Surrogate-model predictions

According to ML-estimated HSE06, a nearest-neighbor pair of sodium in place of one aluminum atom and nitrogen at an arsenic site in zinc-blende AlAs in F-43m has a pair binding energy (N_As(0) + Na_Al(0) → N_As–Na_Al(0)) of 0.94 eV. At the estimated HSE06 level, the N_O-Te_O complex in rutile GeO2 shows a binding energy associated with N_O(-1) + Te_O(0) → N_O–Te_O(-1) of 0.24 eV. According to estimated HSE06, a complex of carbon substituting for oxygen and an I_O substitution in HfZrO4 in Pc (an ordered alloy) has a E_B (neutral) of 2.79 eV. At the estimated HSE06 level, substitutional Zn on the Mg site with In substituting for Mg as its nearest neighbour in B1 MgO shows a binding energy evaluated at mid-gap of 0.04 eV. At the estimated HSE06 level, the nearest-neighbour pair of Na occupying one Sn site and a single Cd atom replacing Sn in tetragonal SnO shows a binding energy for E_F pinned at the conduction band's bottom of -0.26 eV. At the estimated HSE06 level, Ag on W's site next to interstitial H in 2H-WS2 shows an equilibrium binding energy at the conduction band's bottom of 1.08 eV. At the estimated HSE06 level, Sn on Al's site next to a vacancy of Al in alpha-Al2O3 (remark: shallow levels aren't counted) shows a thermodynamic charge transition level (0/-1) from the valence band of 1.39 eV. According to ML-predicted HSE06, Li replacing a Ga atom next to Sn at a Ga site in wurtzite GaN has a binding energy of the -1 complex of 1.01 eV. At the ML-predicted HSE06 level, a nearest-neighbor pair of an O_N substitution and iron substituting for aluminum in 2H-AlN (remark: shallow levels aren't counted) shows a depth of the 0/-2 level below the CBM of 0.18 eV. At the estimated HSE06 level, Cu at an interstitial site paired with an extra Co atom between lattice sites at nearest-neighbour distance in c-Si shows a binding energy of the +2 complex of -0.18 eV. According to ML-estimated HSE06, zirconium migration by the vacancy mechanism in ZnTe in F-43m (zinc-blende, on Zn's site, paired with a vacancy of Zn, charge 0) has a migration enthalpy of 1.47 eV. According to ML-estimated HSE06, substitutional In on the Ga site and the Co_i defect side by side in β-Ga2O3 has a binding energy at E_F = the host's own trapped hole's level of -0.07 eV. At the ML-predicted HSE06 level, Zr on Sc's site next to interstitial C in bixbyite Sc2O3 shows a fixed-charge binding energy (q = +2) of -0.15 eV. At the ML-estimated HSE06 level, As on the Ga sublattice adjacent to a single Be atom replacing Ga in ZB GaAs shows a pair binding energy (As_Ga(+1) + Be_Ga(-1) → As_Ga–Be_Ga(0)) of 0.3 eV. According to estimated HSE06, an extra K atom between lattice sites and substitutional Sn on the C site side by side in cubic diamond (C) has an energy released by the reaction Sn_C(0) + K_i(+1) + 2 e⁻ → Sn_C–K_i(-1) of 0.3 eV. At the ML-predicted HSE06 level, the V_Hf-V_Hf complex in monoclinic HfO2 (remark: shallow levels aren't counted) shows a ε(0/-2) above the valence band maximum of 1.73 eV. At the ML-predicted HSE06 level, Na occupying one Ca site adjacent to interstitial Be in CaF2 in Fm-3m shows a stabilization energy of the pair in Na_Ca(-1) + Be_i(+2) → Na_Ca–Be_i(+1) of 1.53 eV. According to surrogate r2SCAN, In_Si bound to a nearest-neighbour Si vacancy in NiSi in Pnma (orthorhombic) has a hopping barrier for long-range diffusion of 2.02 eV. At the estimated r2SCAN level, vacancy-mediated O_C (V_C partner) in the -1 charge state in SiC (3C) shows a hopping barrier for long-range diffusion of 3.9 eV. According to ML-HSE06, Ga in place of one B atom paired with substitutional In on the B sublattice in cubic BAs has a binding energy at E_F = the valence band's top of -0.21 eV. According to ML-estimated HSE06, a nearest-neighbor pair of carbon on the zirconium site and boron replacing a zirconium atom in m-ZrO2 has a Fermi-level-dependent binding energy at mid-gap of 0.98 eV. At the estimated r2SCAN level, Re migration by the interstitial mechanism in SiGe in F-43m (ordered zinc-blende, charge +1) shows an activation energy for migration of 1.32 eV. At the estimated HSE06 level, the -1 state of Au_int in rhombohedral LaAlO3 shows an energy barrier for diffusion (excluding formation) of 1.2 eV. At the ML-estimated HSE06 level, an extra Cr atom between lattice sites immediately neighbouring a single Si atom replacing N in β-Si3N4 shows a neutral binding energy of 2.88 eV.